## cubic VN(100) deposited on tetragonal Ca4Sb2O(001)
ML-r2SCAN+rVV10 results
remark: this method failed a lab check
separation work: 0.82 J/m2

## cubic Li2Se(110) deposited on cubic GaAs(110)
ML-r2SCAN+rVV10 results
remark: this method failed a lab check
separation work: 1.09 J/m2

## R-3m RbDyO2(0001) on P63mc CdS(10-10)
ML-r2SCAN+rVV10 results
remark: this method failed a lab check
separation work: 0.28 J/m2

## cubic BaS(100) deposited on cubic GeTe(100)
ML-r2SCAN+rVV10 results
remark: this method failed a lab check
separation work: 0.55 J/m2

## antifluorite Na2O(110) deposited on cubic InP(110)
ML-r2SCAN+rVV10 results
remark: this method failed a lab check
separation work: 1.39 J/m2

## hexagonal ZrB2(0001) deposited on trigonal GeO2(10-10)
ML-r2SCAN+rVV10 results
remark: this method failed a lab check
separation work: 4.36 J/m2

## cubic ScAl3(111) deposited on orthorhombic YGe(001)
ML-r2SCAN+rVV10 results
remark: this method failed a lab check
separation work: 1.83 J/m2

## cubic TiC(100) deposited on cubic Si(110), coincidence cell 3
ML-r2SCAN+rVV10 results
remark: this method failed a lab check
separation work: 2.04 J/m2

## P6/mmm HfB2(0001) on Pnma Ca3SiO(110)
ML-r2SCAN+rVV10 results
remark: this method failed a lab check
separation work: 2.75 J/m2

## Pm-3m Ni3Ge(110) on P-4m2 HgCdTe2(100) [zincblende (110)]
ML-r2SCAN+rVV10 results
remark: this method failed a lab check
separation work: 2.18 J/m2

## cubic YZn(111) deposited on fcc Ag(111)
ML-r2SCAN+rVV10 results
remark: this method failed a lab check
separation work: 2.31 J/m2

## hexagonal InN(11-20) deposited on trigonal Ge2Sb2Te5(0001)
ML-r2SCAN+rVV10 results
remark: this method failed a lab check
separation work: 0.56 J/m2

## cubic Fe(100) deposited on hexagonal MoTe2(0001)
ML-r2SCAN+rVV10 results
remark: this method failed a lab check
separation work: 1.09 J/m2

## trigonal SnS2(0001) deposited on tetragonal ZnP2(001)
ML-r2SCAN+rVV10 results
remark: this method failed a lab check
separation work: 0.40 J/m2

## body-centered tetragonal In(110) deposited on tetragonal Sr2TiO4(001)
ML-r2SCAN+rVV10 results
remark: this method failed a lab check
separation work: 0.70 J/m2

## tetragonal TaAs(001) deposited on tetragonal K2PdCl4(001)
ML-r2SCAN+rVV10 results
remark: this method failed a lab check
separation work: 1.56 J/m2